Compound  Space group  Theory  Result
Cu2Sc2O5  I41/amd  ML-r²SCAN+U  effective mass of a hole (m*_h) 2.55 m_e
CeTh2O6  Immm  ML-r²SCAN, averaged at 300 K, over all directions  mean hole effective mass m_h* 1.70 m_e
Co2NiBi2F12  P4/ncc  ML-r2SCAN  effective mass of a hole (m*_h) 39 m_e
Ge2SeS  Pmn2_1  ML-r²SCAN+rVV10  effective mass of a hole (m*_h) 0.58 m_e
Ba3Al12Ni4As6S2O46  Pnma  ML-r2SCAN  effective mass of a hole (m*_h) 14.7 m_e
C8H15AlN4Se8P2  P-1  ML-r²SCAN+rVV10  effective mass of a hole (m*_h) 5.8 m_e
C13H15NO4Sc  P-1  ML-r²SCAN+rVV10  effective mass of a hole (m*_h) 11.5 m_e
La2Y4Fe2CoN9  P2_1/c  ML-r2SCAN  effective mass of a hole (m*_h) 3.17 m_e
Cu2CdTe3O8Cl2  P2/c  ML-r²SCAN+U  effective mass of a hole (m*_h) 7.8 m_e
Rb2S  P6_3/mmc  ML-r²SCAN+rVV10  effective mass of a hole (m*_h) 1.70 m_e
C5H9N3Sn  P-1  ML-r²SCAN+rVV10  effective mass of a hole (m*_h) 3.5 m_e
UO2(HMoO4)2  P21/c  ML-r2SCAN  effective mass of a hole (m*_h) 6.0 m_e